Machine-learning estimates, not calculations

Task: estimate the ML-HSE result for Ag on Al's site next to Sn on Al's site in wurtzite AlN in P63mc.
Answer: binding energy E<sub>b</sub> for Fermi level at the valence band maximum (positive means attraction) -0.24 eV

Task: estimate the ML-estimated HSE result for the N<sub>O</sub>–Na<sub>i</sub> center in monoclinic hafnium dioxide in #14.
Answer: binding energy E<sub>b</sub> for N<sub>O</sub>′ + Na<sub>i</sub><sup>•</sup> ⇌ (N<sub>O</sub>-Na<sub>i</sub>)<sup>×</sup> (positive means attraction) 0.37 eV

Q: What does ML-HSE give for interstitial Fe next to interstitial Li in diamond cubic Si in Fd-3m?
A: The binding energy E<sub>b</sub> for Fe<sub>i</sub><sup>•</sup> + Li<sub>i</sub><sup>•</sup> ⇌ (Fe<sub>i</sub>-Li<sub>i</sub>)<sup>••</sup> (positive means attraction) is -0.25 eV.

Q: What does ML-predicted HSE give for the O<sub>Ge</sub>–Na<sub>i</sub> center in zinc blende SiGe in #216 (ordered alloy structure)?
A: The binding energy E<sub>b</sub> for Fermi level at the conduction band minimum (positive means attraction) is 1.57 eV.

Q: What does ML-HSE give for the La<sub>W</sub>–Be<sub>i</sub> center in 2H-tungsten(IV) selenide?
A: The binding energy E<sub>b</sub> for La<sub>W</sub>′′ + Be<sub>i</sub><sup>•</sup> ⇌ (La<sub>W</sub>-Be<sub>i</sub>)′ (positive means attraction) is 1.38 eV.

Q: What does estimated HSE give for K on Si's site next to Re on Si's site in α-quartz SiO2 in P3221?
A: The binding energy E<sub>b</sub> for K<sub>Si</sub>′′′ + Re<sub>Si</sub><sup>×</sup> ⇌ (K<sub>Si</sub>-Re<sub>Si</sub>)′′′ (positive means attraction) is 0.48 eV.

Task: estimate the surrogate HSE result for the S<sub>N</sub>–Ta<sub>B</sub> center in boron nitride in #216.
Answer: binding energy E<sub>b</sub> for Fermi level at the valence band maximum (positive means attraction) -1.88 eV

Task: estimate the surrogate HSE result for Te on O's site next to interstitial Mn in tetragonal SrTiO3 in I4/mcm.
Answer: binding energy E<sub>b</sub> for Te<sub>O</sub><sup>••</sup> + Mn<sub>i</sub><sup>••••</sup> ⇌ (Te<sub>O</sub>-Mn<sub>i</sub>)<sup>••••••</sup> (positive means attraction) -0.11 eV

Q: What does ML-predicted HSE give for the K<sub>In</sub>–Li<sub>i</sub> center in zinc blende indium monophosphide?
A: The binding energy E<sub>b</sub> for neutral pair from neutral constituents (positive means attraction) is 1.54 eV.

Task: estimate the surrogate HSE result for the Hf<sub>Ga</sub>–Sb<sub>Ga</sub> center in monoclinic gallia.
Answer: binding energy E<sub>b</sub> for Hf<sub>Ga</sub><sup>•</sup> + Sb<sub>Ga</sub><sup>×</sup> ⇌ (Hf<sub>Ga</sub>-Sb<sub>Ga</sub>)<sup>•</sup> (positive means attraction) 0.16 eV

Q: What does estimated HSE give for the Au<sub>C</sub>–B<sub>C</sub> center in cubic diamond (carbon)?
A: The binding energy E<sub>b</sub> for Au<sub>C</sub>′ + B<sub>C</sub>′ ⇌ (Au<sub>C</sub>-B<sub>C</sub>)′′ (positive means attraction) is -0.14 eV.

Task: estimate the ML-estimated HSE result for the Se<sub>S</sub>–Zn<sub>Mo</sub> center in 2H-molybdenum(IV) sulfide in #194.
Answer: binding energy E<sub>b</sub> for Se<sub>S</sub><sup>×</sup> + Zn<sub>Mo</sub>′′′ ⇌ (Se<sub>S</sub>-Zn<sub>Mo</sub>)′′′ (positive means attraction) 0.02 eV

Task: estimate the ML-HSE result for the Fe<sub>Zn</sub>–Co<sub>i</sub> center in wurtzite zinc monoxide.
Answer: binding energy E<sub>b</sub> for Fermi level at the valence band maximum (positive means attraction) -1.13 eV

Task: estimate the surrogate HSE result for the Lu<sub>Ga</sub>–O<sub>P</sub> center in cubic gallium monophosphide.
Answer: binding energy E<sub>b</sub> for neutral pair from neutral constituents (positive means attraction) 0.97 eV

Q: What does ML-predicted HSE give for the Be<sub>Zr</sub>–Se<sub>O</sub> center in monoclinic zirconium oxide?
A: The binding energy E<sub>b</sub> for Be<sub>Zr</sub><sup>×</sup> + Se<sub>O</sub><sup>••</sup> ⇌ (Be<sub>Zr</sub>-Se<sub>O</sub>)<sup>••</sup> (positive means attraction) is 3.79 eV.

Task: estimate the ML-estimated HSE result for a pair made of vanadium incorporated on the C sublattice and interstitial Be in 4H-carborundum.
Answer: binding energy E<sub>b</sub> for Fermi level at the valence band maximum (positive means attraction) -0.39 eV

Q: What does ML-estimated HSE give for the V<sub>Zr</sub>–Li<sub>i</sub> center in zirconium(IV) silicate in #141?
A: The binding energy E<sub>b</sub> for V<sub>Zr</sub><sup>•</sup> + Li<sub>i</sub><sup>•</sup> ⇌ (V<sub>Zr</sub>-Li<sub>i</sub>)<sup>••</sup> (positive means attraction) is 1.29 eV.

Task: estimate the estimated HSE result for the Lu<sub>Ga</sub>–S<sub>O</sub> center in indium gallium zinc oxide in #10 (ordered alloy structure).
Answer: binding energy E<sub>b</sub> for Lu<sub>Ga</sub><sup>•</sup> + S<sub>O</sub><sup>••••</sup> ⇌ (Lu<sub>Ga</sub>-S<sub>O</sub>)<sup>•••••</sup> (positive means attraction) 0.38 eV

Q: What does ML-predicted HSE give for the La<sub>Mg</sub>–Li<sub>Mg</sub> center in magnesium monoxide in #225?
A: The binding energy E<sub>b</sub> for La<sub>Mg</sub><sup>•</sup> + Li<sub>Mg</sub>′ ⇌ (La<sub>Mg</sub>-Li<sub>Mg</sub>)<sup>×</sup> (positive means attraction) is 0.59 eV.

Q: What does estimated HSE give for the Ge<sub>Ga</sub>–Y<sub>Ga</sub> center in wurtzite gallium mononitride?
A: The binding energy E<sub>b</sub> for neutral pair from neutral constituents (positive means attraction) is 0.06 eV.

Q: What does ML-estimated HSE give for Ag on Al's site next to interstitial Ni in zinc-blende AlAs in F-43m?
A: The binding energy E<sub>b</sub> for Ag<sub>Al</sub>′′ + Ni<sub>i</sub><sup>×</sup> ⇌ (Ag<sub>Al</sub>-Ni<sub>i</sub>)′′ (positive means attraction) is 0.36 eV.

Q: What does ML-predicted HSE give for the C<sub>Si</sub>–Be<sub>i</sub> center in β-trisilicon tetranitride?
A: The binding energy E<sub>b</sub> for Fermi level at the conduction band minimum (positive means attraction) is 2.81 eV.

Task: estimate the estimated HSE result for C on S's site next to Na on Zn's site in zinc-blende ZnS in F-43m.
Answer: binding energy E<sub>b</sub> for C<sub>S</sub><sup>×</sup> + Na<sub>Zn</sub>′ ⇌ (C<sub>S</sub>-Na<sub>Zn</sub>)′ (positive means attraction) 0.6 eV

Q: What does ML-HSE give for P on O's site next to Si on Sn's site in rutile SnO2 in P42/mnm?
A: The binding energy E<sub>b</sub> for P<sub>O</sub><sup>•••••</sup> + Si<sub>Sn</sub><sup>×</sup> ⇌ (P<sub>O</sub>-Si<sub>Sn</sub>)<sup>•••••</sup> (positive means attraction) is 1.99 eV.